ML-r2SCAN gives a-Co-Nb (9 at.% Nb, balance Co) (remark: a learned potential made the glass) a density ρ of 8.9 g/cm³.
ML-r2SCAN+rVV10 predicts that melt-quenched amorphous P-Ta-O (cation ratio P:Ta = 89:11) (remark: a learned potential made the glass) has a density ρ of 3.1 g/cm³.
ML-r2SCAN+rVV10 predicts that melt-quenched amorphous Al-La-Y-O (cation ratio Al:La:Y = 75:14:11) (remark: a learned potential made the glass) has a density ρ of 4.0 g/cm³.
ML-r2SCAN+rVV10 gives amorphous Ge93Hf7 oxide (remark: a learned potential made the glass) a density ρ of 3.9 g/cm³.
ML-r2SCAN+rVV10 predicts that melt-quenched amorphous silicon aluminum niobium oxide (Si$_{0.89}$Al$_{0.06}$Nb$_{0.05}$O$_{1.995}$) (remark: a learned potential made the glass) has a density ρ of 2.3 g/cm³.
ML-r2SCAN+rVV10 predicts that melt-quenched amorphous SiAlBON (23.4 at.% Si, 13.1 at.% Al, 4.5 at.% B, 30 at.% O and 28.9 at.% N) (remark: a learned potential made the glass) has a density ρ of 2.8 g/cm³.
ML-r2SCAN+rVV10 predicts that amorphous Al8Sb10Se82 (remark: a learned potential made the glass) has a density ρ of 4.4 g/cm³.
ML-r2SCAN+rVV10 predicts that amorphous Zn54Pd39Mo7 oxide (remark: a learned potential made the glass) has a density ρ of 5.9 g/cm³.